Surrogate-model predictions (not first-principles results):

IrV₂O₇ (C2, #5) | ML-r2SCAN+rVV10 | estimated energy gap 0.00 eV